Surrogate-model predictions

According to estimated r2SCAN+rVV10, a ThRh3(110) (Pm-3m)/boron arsenide (110) (F-43m) junction (remark: this method failed a lab check: work of separation) has a work of separation of 3.19 J/m².
At the estimated r2SCAN+rVV10 level, a titanium disilicide (001) (Cmcm)/lithium(110) (Im-3m) junction shows a work of separation of 1.85 J/m².
At the estimated r2SCAN+rVV10 level, I4/mmm Gd2BiO2(101) on Pna21 CdP2(100) (remark: this method failed a lab check: work of separation) shows a work of separation of 0.75 J/m².
According to estimated r2SCAN+rVV10, Fm-3m LuS(100) on Fm-3m NdSe(100) has a work of separation of 0.83 J/m².
According to estimated r2SCAN+rVV10, Sb(0001) on MoC(10−11) (tungsten carbide structure) (remark: this method has passed no lab check, and failed one on pairs that react) has a work of separation of 1.54 J/m².
According to estimated r2SCAN+rVV10, P63mc CdSe(11-20) on P21/c BaO2H2(001) has a work of separation of 0.66 J/m².
At the estimated r2SCAN+rVV10 level, a lead(100) (Fm-3m)/niobium phosphide (103) (I4_1md) junction shows a work of separation of 1.2 J/m².
According to estimated r2SCAN+rVV10, a lanthanum(0001) (P6_3/mmc)/lithium phosphide (10-10) (P6_3/mmc) junction (remark: this method failed a lab check: work of separation) has a work of separation of 0.95 J/m².
At the estimated r2SCAN+rVV10 level, a vanadium dihydride (111) (Fm-3m)/terbium monotelluride (100) (Fm-3m) junction shows a work of separation of 1.13 J/m².
According to estimated r2SCAN+rVV10, a gallium antimonide (110) (F-43m)/cuprous chromite (1-102) (R-3m) junction has a work of separation of 0.9 J/m².
According to estimated r2SCAN+rVV10, Pbcn Rh2S3(010) on P213 FeSi(110) has a work of separation of 3.18 J/m².
At the estimated r2SCAN+rVV10 level, a platinum ditelluride (0001) (P-3m1)/distrontium silicide (100) (Pnma) junction (remark: this method failed a lab check: work of separation) shows a work of separation of 0.97 J/m².
At the estimated r2SCAN+rVV10 level, R-3m Ti5Al2C3(0001) on Fd-3m LaRu2(110) shows a work of separation of 4.13 J/m².
At the estimated r2SCAN+rVV10 level, a titanium disilicide (010) (Fddd)/titanium trisulfide (001) (P2_1/m) junction (remark: this method failed a lab check: work of separation) shows a work of separation of 1.22 J/m².
According to estimated r2SCAN+rVV10, an yttrium disilicide (001) (I4_1/amd)/iron trigallide (001) (P4_2/mnm) junction (remark: this method failed a lab check: work of separation) has a work of separation of 2.16 J/m².
At the estimated r2SCAN+rVV10 level, a ScNi2(100) (Fd-3m)/CuAu3(111) (Pm-3m) junction shows a work of separation of 3.43 J/m².
According to estimated r2SCAN+rVV10, a ruthenium(0001) (P6_3/mmc)/LaPb3(100) (Pm-3m) junction has a work of separation of 2.85 J/m².
At the estimated r2SCAN+rVV10 level, the iridium oxide (101)–yttrium(0001) interface (remark: this method has passed no lab check, and failed one on pairs that react) shows a work of separation of 5.82 J/m².
At the estimated r2SCAN+rVV10 level, P-421m AgYTe2(001) on Fm-3m CdO(100) shows a work of separation of 0.91 J/m².
At the estimated r2SCAN+rVV10 level, a TbMg(110) (Pm-3m)/Bi2In4S9(001) (P2_1/m) junction (remark: this method failed a lab check: work of separation) shows a work of separation of 2.54 J/m².
At the estimated r2SCAN+rVV10 level, a PdHg(110) (P4/mmm)/LaPd3(100) (Pm-3m) junction shows a work of separation of 2.77 J/m².
At the estimated r2SCAN+rVV10 level, a LaRh2(110) (Fd-3m)/Ti2InN(0001) (P6_3/mmc) junction shows a work of separation of 4.3 J/m².
According to estimated r2SCAN+rVV10, a lithium(100) (Im-3m)/ThNi2(0001) (P6/mmm) junction has a work of separation of 2.41 J/m².
According to estimated r2SCAN+rVV10, a beryllium silicon nitride (010) (Pna2_1)/gallium borate (10-11) (R-3c) junction has a work of separation of 2.19 J/m².